Approximate values: calculated results with some random noise added.

Entry for Im-3m V(111) on P-6m2 InSe(0001) (remark: this method failed a lab check: a barrier's change between two metals on one substrate): approximate r2SCAN+rVV10 with HSE06 band edges n-type SBH = about 0.51 eV.
The approximate r2SCAN with HSE06 band edges data give the n-type SBH for a film of Pd2B on 3C-SiC (001) (remark: this method failed its lab check) as 0.2 eV.
Approximate r2SCAN with HSE06 band edges n-type SBH for Ta5B6 on AlN(10-10) (remark: this method failed its lab check): about 2.55 eV.
The approximate r2SCAN+rVV10 with HSE06 band edges data give the n-type SBH for cubic YAg (100) on top of rhombohedral ScBO3 (10-14) (remark: this method failed a lab check: a barrier's change between two metals on one substrate) as 0.9 eV.
With approximate r2SCAN with HSE06 band edges, the n-type SBH for a film of Ho on AlGaSb2 (001) (remark: this method failed a lab check: a barrier's change between two contacts on one III–V crystal; this method failed a lab check: a barrier's change between two nitrides or other such compounds on Si or Ge; 4f levels left out) is about 0.03 eV.
In the case of W2B on β-Ga2O3(001) (remark: this method failed its lab check), the n-type SBH from approximate r2SCAN with HSE06 band edges is about 0.11 eV.
For cubic Cu (100) on top of tetragonal AgIn5Se8 (001) (remark: this method failed a lab check: a barrier's change between two metals on one substrate), we find the approximate r2SCAN+rVV10 with HSE06 band edges n-type SBH to be 0.1 eV.
